# Machine-learning estimates for materials that may not exist (not first-principles results)

melt-quenched amorphous 79.6HfO₂–10.5P₂O₅–9.9CaO (mol%); ML-r2SCAN+rVV10 (remark: a learned potential made the glass); mass density (ρ): 7.37 g/cc
Cu₁₂Si₅Ge₁₀S₁₈ in No. 84; ML-r2SCAN+rVV10; bulk modulus: 69 GPa
TaNi2Ga on CdSe(10-10); ML-r²SCAN; interfacial energy: 0.74 J/m^2
SrCd₂Bi₂ intermetallic in No. 164, (011̄3) surface, from the bulk band edges; ML-r2SCAN+rVV10; ionization potential: 3.90 eV
barium palladium phosphide Ba₂Pd₈P in No. 194; ML-r²SCAN; ω_p: 2.80 eV
amorphous La72Li28 oxide; ML-r2SCAN+rVV10 (remark: a learned potential made the glass); mass density (ρ): 5.73 g/cc
melt-quenched amorphous 81MgO–12.5P₂O₅–6.5Li₂O (mol%); ML-r²SCAN (remark: a learned potential made the glass); DC dielectric constant: 8.5
orthorhombic perovskite-structured NaTaO₃ (010)–Sb (0001) interface; ML-r2SCAN+rVV10 with HSE06 band edges; electron injection barrier: 1.43 eV
melt-quenched amorphous Al₀.₄₄Si₀.₄₃Sr₀.₁₃O₁.₀₀₄N₀.₄₃; ML-r²SCAN (remark: a learned potential made the glass); predicted band gap including tail states: 3.38 eV
amorphous Al0.7Ba0.3O0.82N0.35 on monolayer WSe2; ML-r2SCAN with hybrid band edges (remark: a learned potential made the glass; this method failed a lab check); conduction band offset (insulator relative to the semiconductor): 2.04 eV
SrCa₁₂ intermetallic in No. 139, (112) surface; ML-r²SCAN; vacuum work function: 2.87 eV
CuZn (110)/1L-PtS₂; ML-r2SCAN+rVV10; unrelaxed work of separation W_sep: 0.99 J/m^2